Machine-learning estimates, not calculations

compound	method	work of separation [J/m2]
cubic Ar(110)/cubic BP(110) junction	ML-estimated r2SCAN+rVV10	0.14
cubic RuS2(100)/cubic CdSe(110) junction	ML-estimated r2SCAN+rVV10	0.5